ML-r2SCAN predicts that a PbSi$_{3}$/a-Al$_{2}$O$_{3}$ stack, with 7 interfacial O atoms per nm² (remark: a learned potential made the glass; this method failed a lab check) has an effective work function of the metal on the dielectric of 4.5 eV. ML-r2SCAN predicts that a CrPt/a-ZrO$_{2}$ stack, with 4.5 interfacial O atoms per nm² (remark: a learned potential made the glass; this method failed a lab check) has an effective work function of the metal on the dielectric of 4.8 eV. ML-r2SCAN gives crystalline Ti3AlN4 on amorphous SiO2 (remark: a learned potential made the glass; this method failed a lab check) an effective work function of the metal on the dielectric of 3.4 eV. ML-r2SCAN gives a W$_{3}$Pb/a-ZrO$_{2}$ stack (remark: a learned potential made the glass; this method failed a lab check) an effective work function of the metal on the dielectric of 4.3 eV. ML-r2SCAN gives a SrZr/a-HfO$_{2}$ stack (remark: a learned potential made the glass; this method failed a lab check) an effective work function of the metal on the dielectric of 3.2 eV. ML-r2SCAN predicts that Mn3Al on amorphous ZrO2 with 7 O/nm² between them (remark: a learned potential made the glass; this method failed a lab check) has an effective work function of the metal on the dielectric of 4.2 eV. ML-r2SCAN gives NiW on amorphous Al2O3 with 7 O/nm² between them (remark: a learned potential made the glass; this method failed a lab check) an effective work function of the metal on the dielectric of 5.1 eV. ML-r2SCAN gives a NbZr/a-Al$_{2}$O$_{3}$ stack (remark: a learned potential made the glass; this method failed a lab check) an effective work function of the metal on the dielectric of 3.7 eV.